Pt8NaZn2 (space group C2/m); ML-r2SCAN meta-GGA; maximum plasma frequency 3.39 eV
AlSb/In0.4375Ga0.5625Sb heterojunction, coherently strained to (001)-oriented GaAs; ML-HSE06+SOC; estimated energy gap of In0.4375Ga0.5625Sb 0.255 eV
Ce2Hg5Np2S14Zn3 (space group C2/m, #12); ML-r2SCAN meta-GGA; F_vib including zero-point energy at 50 K 29.6 meV/atom
Ga15Hf9Ir5Ni10Sc6 (space group P-62m, #189); ML-r2SCAN meta-GGA; worst-axis resistivity scaling figure of merit ρ_0 × λ 59 ×10⁻¹⁶ Ω m²
Ga19H16O3 (space group P-1); ML-r2SCAN meta-GGA; r2SCAN gap without SOC 0.52 eV
Rb2SiSb2 (space group Ibam); ML-r2SCAN+rVV10 and r2SCAN; electron polaron effective mass 1.11 mₑ
Mg2Se3 (space group C2/m, #12); ML-r2SCAN+rVV10; highest LO phonon frequency at Γ 325 cm⁻¹
ScGeF5 (space group C2/c); ML-r2SCAN+SOC; spin-splitting parameter α of the conduction band 0.0000 eV Å
(001)-oriented Ge2YZr5 surface (space group I4/mcm, #140); ML-r2SCAN meta-GGA; mean in-plane tensile surface stress 0.98 N/m
GaInIrO6 (space group P-31c, #163); ML-r2SCAN meta-GGA; F_vib including zero-point energy at 100 K 68.6 meV/atom
CaSnP2 (space group I-42d); ML-r2SCAN meta-GGA; vibrational energy at 0 K 37.0 meV/atom
Ba2GaO6Te (space group R-3m, #166); ML-r2SCAN+U; hole effective mass along the c axis 3.9 mₑ
(102)-oriented BSe2 surface (space group P2_1/c, #14), from the bulk band edges; ML-HSE06 hybrid DFT; E_vac − E_CBM 3.39 eV
Cu2GeHgS3Te (space group Cm, #8), neutral Cu vacancy; ML-r2SCAN meta-GGA; total magnetic moment difference (cell with one vacancy minus perfect cell) 0.000 μB
NbIr3(111)/TaSe3(10-1); ML-r2SCAN+rVV10; Φ(NbIr3) − Φ(TaSe3) 0.20 eV
Bi7DyEu7RhSn8 (space group P4/nmm, #129); ML-r2SCAN+rVV10; lowest free-carrier plasma energy 1.17 eV
Mo3O14P4 (space group P1, #1); ML-r2SCAN+U; normalized volume derivative of the magnetic moment, (V/M)(dM/dV) 0.10
Rb3Mg2CaF9 (space group P-3m1); ML-r2SCAN+U shifted to the HSE06 gap; optical absorption edge at 10 μm⁻¹ (direct transitions only) 9.97 eV
BaOSr3Te3 (space group P4/nmm, #129); ML-r2SCAN meta-GGA; Fröhlich polaron coupling constant for holes 2.60
BiSc5Se4 (space group Immm, #71); ML-r2SCAN+rVV10; free-carrier plasma energy without interband screening 4.44 eV
CoPSe (space group Pca2_1, #29); ML-r2SCAN meta-GGA; P-wave velocity V_P 6.87 km s⁻¹
Au3Hf4 (space group P63/m); ML-r2SCAN meta-GGA; total solar absorptance of an opaque surface 44.2 %
F5GaMg (space group P2_12_12_1, #19); ML-r2SCAN meta-GGA; maximum polar LO phonon wavenumber 672 cm⁻¹
Bi2S3 (space group Cmc2_1, #36); ML-r2SCAN and r2SCAN+rVV10; ionic dielectric constant 51
In0.4375Al0.25Ga0.3125As0.5P0.5/In0.875Ga0.125P heterojunction, coherently strained to (110)-oriented GaAs; ML-HSE06+SOC; estimated energy gap of In0.4375Al0.25Ga0.3125As0.5P0.5 1.71 eV
Ag2GeSe2S (space group Cmc21), interstitial Cd; ML-r2SCAN+rVV10, against HSE06's band edges; trap depth of the deepest defect level, relative to the nearest band edge 0.363 eV
Ge2LaZn (space group P4/mmm, #123); ML-r2SCAN meta-GGA; interband ε_2 at 5 eV 7.49
TaVAl6 (space group P4/mmm); ML-r2SCAN meta-GGA; σ_abs/V for a small spherical nanoparticle in water at λ = 700–1350 nm 2.18 μm²/μm³
Ni4O6Si (space group I-42d, #122); ML-r2SCAN+U; average volume per atom 9.83 Å³/atom
CoPuSn4 (space group Cmmm, #65); ML-r2SCAN meta-GGA; average volume per atom 23.6 Å³/atom
InNi2Sr2 (space group C2/c, #15); ML-r2SCAN meta-GGA; interband ε_2 at 0.75 eV 46.0
MnVO (space group Pmn21); ML-r2SCAN meta-GGA; maximum integrated spin magnetization within an atomic sphere 3.62 μB